Properties predicted by machine learning for materials that may not exist

Compound & Space group & Functional & ρ(300 K) [micro-ohm cm] \\
\hline
Ta2Co & P4/nmm & ML-PBEsol+SOC & 36.9 \\
La₆Al₃O₂ & I4/mmm & ML-r2SCAN & 117 \\
LaHfSn₃ & P6₃/mmc & ML-r2SCAN & 43.6 \\
Dy₃PC & Pm3̄m & ML-r2SCAN & 50 \\
Ba5Sr6Y10 & C2221 & ML-r2SCAN & 164 \\
Sr5Ca12La2P3Ir3 & P-1 & ML-r2SCAN & 82 \\
Pt₂Ga & Amm2 & ML-r2SCAN & 21.4 \\
TiSnP & Pnma & ML-PBEsol & 42.2 \\